Surrogate-model predictions

[ML-predicted r²SCAN+rVV10] La (001) bonded to YTaO4 (−111) (remark: this method failed a lab check: a work of adhesion's change between two substrates): ideal work of separation (W_sep) = 1.26 J/m2
[ML-predicted r²SCAN+rVV10] cubic RbH (110) on a trigonal SiO2 (10-11) substrate: separation work = 1.84 J/m2
[ML-predicted r²SCAN+rVV10] Al (001) bonded to NiGe (011) (remark: this method has passed no lab check, and failed one on pairs that react): ideal work of separation (W_sep) = 2.04 J/m2
[ML-predicted r²SCAN+rVV10] cubic Ag3PO4 (100) on a pyrite-type RuSe2 (100) substrate: separation work = 1.32 J/m2
[ML-predicted r²SCAN+rVV10] tetragonal CdSnAs2 (100) on a cubic GaP (100) substrate: separation work = 1.36 J/m2
[ML-predicted r²SCAN+rVV10] cubic HfC (100) on a fcc Pd (111) substrate: separation work = 3.31 J/m2
[ML-predicted r²SCAN+rVV10] cubic PbTiO3 (100) on a tetragonal LiOH (001) substrate: separation work = 0.68 J/m2
[ML-predicted r²SCAN+rVV10] orthorhombic PtGeSe (010) on a loellingite FeAs2 (101) substrate: separation work = 1.61 J/m2
[ML-predicted r²SCAN+rVV10] Pm-3m HoRh(100) on P-3m1 La2O3(0001) (remark: this method failed a lab check: work of separation): separation work = 1.59 J/m2
[ML-predicted r²SCAN+rVV10] I4/mcm Cr5B3(101) on Fm-3m Pd(111): separation work = 4.92 J/m2
[ML-predicted r²SCAN+rVV10] hexagonal Tc (0001) on a rhombohedral SmSI (0001) substrate (remark: this method failed a lab check: work of separation): separation work = 0.56 J/m2
[ML-predicted r²SCAN+rVV10] tetragonal AgGaSe2 (110) on a rhombohedral CdCl2 (0001) substrate: separation work = 0.17 J/m2